At the ML-r²SCAN+rVV10 with HSE06 band edges level, a C49 ZrSi₂(001)/cubic BaZrO₃(100) stack (remark: this method failed a lab check) shows an electron Schottky barrier of 1.2 eV.
According to ML-r2SCAN meta-GGA, Bi₆HfO₈(AsO₄)₂ [C2] has a G of 35 GPa.
At the ML-r2SCAN meta-GGA level, NbO₁.₀₂N₀.₉₈ glass (remark: a learned potential made the glass) shows a static dielectric constant of 29.
According to ML-r2SCAN meta-GGA, the (101) surface plane of Cs₄HfO₄ [P1̄] has a γ_surf of 0.2 J/m².
According to ML-r2SCAN meta-GGA, a neutral Ni vacancy in Fe3Ni5 [Cmmm] (Ni-rich) has a formation energy of 1.8 eV.
At the ML model of a dielectric-dependent hybrid with spin–orbit coupling level, PbHfO3/AgNbO3 on BaTiO3(001) (remark: this method failed a lab check) shows a valence band discontinuity ΔE_v (positive if higher in PbHfO₃) of 0.0 eV.
According to ML-r²SCAN+rVV10, La₂SnCl₂ [P3̄m1] has a CBM effective mass of 0.4 m0.
According to ML-HSE06 with spin–orbit coupling, the junction between Mg₀.₅Cd₀.₅Te and CdTe, strained to CdSe₀.₅Te₀.₅ (001) (remark: this method failed a lab check) has a conduction band discontinuity ΔE_c (positive if higher in CdTe) of -0.5 eV.
According to ML-r2SCAN meta-GGA, BaC₂O₂N₂ [C2] has an average linear thermal expansion coefficient at 300 K of 16 10⁻⁶/K.
At the ML-r²SCAN+D3 level, Te₆₁S₂₅Ga₉Ge₅ glass (remark: a learned potential made the glass) shows a formation energy per atom (ΔE_f) of -0.1 eV/atom.
At the ML-DFT (PBEsol) level, the (221) surface plane of CaSc₂In₉ [P4/mmm] shows an electron work function of 3.9 eV.
According to ML-r2SCAN meta-GGA, SiO₂-SrO-MgO glass (molar ratio 75:16:9) (remark: a learned potential made the glass) has a predicted band gap including tail states of 4.4 eV.
At the ML-r²SCAN with HSE06 band edges level, Hf₅Si₃ on a Si(110) substrate, with La segregated at the interface (remark: this method failed a lab check) shows an electron Schottky barrier of 0.3 eV.
According to ML-r²SCAN+rVV10 with HSE06 band edges, a cubic HoTe(100)/tetragonal Ga₂Te₅(101) stack (remark: this method failed a lab check; 4f levels left out) has an electron Schottky barrier of 0.4 eV.
According to ML-r2SCAN meta-GGA, Ta2CoCu2Ge2Mo [P42/mnm] has a G of 93 GPa.
At the ML-r2SCAN meta-GGA level, Mg₈In₁₆Cu₁₄Te₄S₃₅ [P1̄] (remark: without LO-TO splitting) shows a highest-frequency Γ mode without LO–TO splitting of 364 cm⁻¹.
At the ML-r2SCAN meta-GGA level, SrRh₂GaSn [P4/nmm] shows an E_f of -0.7 eV/atom.
At the ML-r2SCAN meta-GGA level, ScZrS₃ [P4̄] shows an E_f of -2.0 eV/atom.
According to ML-r²SCAN, from the Fermi surface, Y2AgGa3 [P4mm] has a ⟨ħω_p⟩ of 3.7 eV.
At the ML-r2SCAN meta-GGA level, Rb₂Sb₄S₇ [P2₁/c] shows a high-frequency dielectric constant ε_∞ (r2SCAN) of 6.7.
At the ML-r²SCAN+rVV10 level, C₆H₂Br₂N₂O [P2₁2₁2₁] shows a m_h* of 5 m0.
At the ML-r²SCAN+rVV10 level, the Al(100)–ML α-In₂Se₃ (tetrahedral In down) interface shows an unrelaxed W_sep of 0.3 J/m².
According to ML-r²SCAN with HSE06 band edges, Mo₃Ge on a GaN(0001̄) substrate (remark: this method failed a lab check) has an electron Schottky barrier of 0.9 eV.
At the ML-HSE06 with spin–orbit coupling level, the junction between CdSe and InP₀.₈₁₂₅As₀.₁₈₇₅, strained to Zn₀.₃₇₅Cd₀.₆₂₅Te (001) (remark: this method failed a lab check) shows a valence band discontinuity ΔE_v (positive if higher in CdSe) of -0.6 eV.